Estimated by a model fitted to DFT

ML-HSE06 predicts that a pair made of a substitutional C impurity at the N site and K at an interstitial site in GaN has a binding energy (C_N^- + K_i^+ -> (C_N-K_i)^0, > 0 is attractive) of 0.67 eV.